These calculated values have been blurred a little, so none is exact

{"compound": "4H-SiC", "system": "Be_Si-F_C pair", "method": "approximate HSE06", "energy released by the reaction Be_Si(-2) + F_C(+3) → Be_Si–F_C(+1) [eV]": 4.35}